Estimates, from a fitted model

# ML-estimated formation enthalpy [eV/atom]; ML-estimated Debye temperature Θ_D [K]
Mn0.02Cd0.98S, -0.78 215
MnSnPt2, -0.58 203
CrCuS4, -0.53 372
Sr7Br3 [P6_3mc, #186], -1.18 168
Cs2NaBiBr6, -1.51 136
Mg1.03Si0.97, -0.10 521
Pt25Ge9, -0.39 234
V2S5, -0.83 326
FeH2, 0.00 640
Nb5Co3, -0.12 369
YBr4, -1.85 132
Bi2Se2.3S0.7, -0.30 180
ordered Cs1.5K0.5MoO4, -2.24 201
CeMn2, -0.13 238
Cs2Co3Br11, -1.02 115
AgIO2F2, -0.85 162
Sr4IrSe6 [R-3c, #167], -1.64 210
PrTi10Si9, -0.77 595
Sr2Ag8SnTe8, -0.52 147
ZrMoCu, -0.13 345
Rb2LiMgVO5, -2.51 350
CrFeF6, -2.77 414
BaH6O4, -1.51 321
Eu9S4, -1.64 187